# Properties predicted by machine learning for known or invented materials (not first-principles results)

[ML-r2SCAN with hybrid band edges] SrZrO3/GaN heterojunction (remark: a learned potential made the glass; this method failed a lab check): CBO (barrier for electrons) = 1.74 eV
[ML-r2SCAN with hybrid band edges] Al0.6Ga0.4O1.5/4H-SiC heterojunction (remark: a learned potential made the glass; this method failed a lab check): CBO (barrier for electrons) = -0.03 eV
[ML-r2SCAN with hybrid band edges] amorphous Tb2Zn2O5 on monolayer WS2 (remark: a learned potential made the glass; this method failed a lab check; 4f levels left out): CBO (barrier for electrons) = 1.74 eV
[ML-r2SCAN with hybrid band edges] Sc0.6Y0.4O1.5/SiGe heterojunction (remark: a learned potential made the glass; this method failed a lab check): CBO (barrier for electrons) = 2.10 eV
[ML-r2SCAN with hybrid band edges] Si0.8Y0.2O1.63N0.18/4H-SiC heterojunction (remark: a learned potential made the glass; this method failed a lab check): CBO (barrier for electrons) = 2.29 eV
[ML-r2SCAN with hybrid band edges] Dy0.8Ti0.2O1.16N0.29/GaN heterojunction (remark: a learned potential made the glass; this method failed a lab check; 4f levels left out): CBO (barrier for electrons) = 1.16 eV
[ML-r2SCAN with hybrid band edges] amorphous SiO2 on Si3Ge (remark: a learned potential made the glass; this method failed a lab check): CBO (barrier for electrons) = 3.44 eV
[ML-r2SCAN with hybrid band edges] amorphous Si0.9Ba0.1O1.9 on Si (remark: a learned potential made the glass; this method failed a lab check): CBO (barrier for electrons) = 2.59 eV
[ML-r2SCAN with hybrid band edges] Ho2O3/GaAs heterojunction (remark: a learned potential made the glass; this method failed a lab check; 4f levels left out): CBO (barrier for electrons) = 1.68 eV
[ML-r2SCAN with hybrid band edges] amorphous PYO4 on 4H-SiC (remark: a learned potential made the glass; this method failed a lab check): CBO (barrier for electrons) = 2.56 eV
[ML-r2SCAN with hybrid band edges] Sn0.9Sc0.1O1.95/4H-SiC heterojunction (remark: a learned potential made the glass; this method failed a lab check): CBO (barrier for electrons) = -1.85 eV
[ML-r2SCAN with hybrid band edges] TaO2.14N0.24/4H-SiC heterojunction (remark: a learned potential made the glass; this method failed a lab check): CBO (barrier for electrons) = 0.13 eV
[ML-r2SCAN with hybrid band edges] Ga0.6Ca0.4O1.11N0.12/4H-SiC heterojunction (remark: a learned potential made the glass; this method failed a lab check): CBO (barrier for electrons) = -0.74 eV
[ML-r2SCAN with hybrid band edges] Pr0.9In0.1O1.5/Si heterojunction (remark: a learned potential made the glass; this method failed a lab check; 4f levels left out): CBO (barrier for electrons) = 1.38 eV
[ML-r2SCAN with hybrid band edges] B2Hf2O7/1L MoTe2 heterojunction (remark: a learned potential made the glass; this method failed a lab check): CBO (barrier for electrons) = 1.97 eV
[ML-r2SCAN with hybrid band edges] Si0.8Sr0.2O1.8/1L MoSe2 heterojunction (remark: a learned potential made the glass; this method failed a lab check): CBO (barrier for electrons) = 2.50 eV
[ML-r2SCAN with hybrid band edges] Hf0.9Al0.1O1.95/1L MoS2 heterojunction (remark: a learned potential made the glass; this method failed a lab check): CBO (barrier for electrons) = 2.35 eV
[ML-r2SCAN with hybrid band edges] Ta0.7Pt0.3O2.35/4H-SiC heterojunction (remark: a learned potential made the glass; this method failed a lab check): CBO (barrier for electrons) = 0.35 eV
[ML-r2SCAN with hybrid band edges] Lu0.8Ho0.2O1.5/GaN heterojunction (remark: a learned potential made the glass; this method failed a lab check; 4f levels left out): CBO (barrier for electrons) = 1.28 eV
[ML-r2SCAN with hybrid band edges] amorphous Al2Sn2O7 on monolayer MoS2 (remark: a learned potential made the glass; this method failed a lab check): CBO (barrier for electrons) = -0.34 eV
[ML-r2SCAN with hybrid band edges] amorphous Y0.6Lu0.4O1.5 on 4H-SiC (remark: a learned potential made the glass; this method failed a lab check): CBO (barrier for electrons) = -0.11 eV
[ML-r2SCAN with hybrid band edges] amorphous Ta0.8Al0.2O2.3 on GaN (remark: a learned potential made the glass; this method failed a lab check): CBO (barrier for electrons) = 1.46 eV
[ML-r2SCAN with hybrid band edges] Be2Ga2O5/InAs heterojunction (remark: a learned potential made the glass; this method failed a lab check): CBO (barrier for electrons) = 2.46 eV
[ML-r2SCAN with hybrid band edges] Sm2Si2O7/1L WS2 heterojunction (remark: a learned potential made the glass; this method failed a lab check; 4f levels left out): CBO (barrier for electrons) = 2.63 eV